Machine-learning estimates (not calculations)

Task: estimate the ML-r2SCAN+rVV10 with HSE06 band edges result for cubic SnSe(111) covered by rhombohedral Pt3Te4(0001) (remark: this method failed a lab check).
Answer: n-SBH 0.46 eV

Task: estimate the ML-r2SCAN+rVV10 with HSE06 band edges result for Cmcm CrB(111) on P-31m CaSb2O6(11-20) (remark: this method failed a lab check).
Answer: n-SBH 0.85 eV

Task: estimate the ML-r2SCAN+rVV10 with HSE06 band edges result for orthorhombic YAlO3(001) covered by tetragonal ZrAl3(001) (remark: this method failed a lab check).
Answer: n-SBH 2.86 eV

Q: What does ML-r2SCAN+rVV10 with HSE06 band edges give for trigonal SrMg2As2(0001) covered by orthorhombic Y3Ge4(001) (remark: this method failed a lab check)?
A: The n-SBH is 0.78 eV.